Estimates from a network trained on simulations for possibly hypothetical materials

- (001) tetraarsenic trisulfide surface (Pnma), from the bulk band edges: ML-r2SCAN ionization potential (IP) 5.88 eV
- (11-20) GaInAs₂ surface (R3m), from the bulk band edges: ML-HSE06 ionization potential (IP) 5.08 eV
- (10-1) Cs₂Mn(SeO₄)₂·6H₂O Tutton's salt surface, from the bulk band edges: ML-HSE06 ionization potential (IP) 6.34 eV
- BaYCuSe3 (Cmcm), (010) surface, from the bulk band edges: ML-r²SCAN+rVV10 ionization potential (IP) 2.50 eV
- (001) CuGa₂AsTe₂ surface (I-4m2), from the bulk band edges: ML-HSE06 ionization potential (IP) 4.72 eV
- (100) C₆H₂CaO₄S surface (Pbcm), from the bulk band edges: ML-r2SCAN ionization potential (IP) 5.90 eV
- (001) LaGdZn₂Sb₂O₂ surface (P4mm), from the bulk band edges: ML-HSE06 ionization potential (IP) 4.50 eV
- (11-1) Ba₄Mg(CN₂)₄F₂ surface (P2₁/c), from the bulk band edges: ML-HSE06 ionization potential (IP) 5.37 eV
- KNiIrF6 (Imma), (101) surface, from the bulk band edges: ML-HSE06 ionization potential (IP) 6.05 eV
- (011) BaAg₂SiS₄ surface (I222), from the bulk band edges: ML-HSE06 ionization potential (IP) 3.83 eV
- (001) Sr₄(GeN₂)N₂ surface (Pnma), from the bulk band edges: ML-r2SCAN ionization potential (IP) 1.93 eV
- (102) Ti₇SnO₁₆ surface (P1), from the bulk band edges: ML-HSE06 ionization potential (IP) 8.55 eV
- (101) K₂PbBr₆ surface (P4/mnc), from the bulk band edges: ML-HSE06 ionization potential (IP) 7.30 eV
- BCrO4F (C2/m), (110) surface, from the bulk band edges: ML-r2SCAN ionization potential (IP) 9.41 eV
- BaLu2CoO5 (Pnma), (100) surface, from the bulk band edges: ML-r²SCAN+U ionization potential (IP) 4.10 eV
- (101) Sr₂WO₅ surface (Pnma), from the bulk band edges: ML-r2SCAN ionization potential (IP) 5.40 eV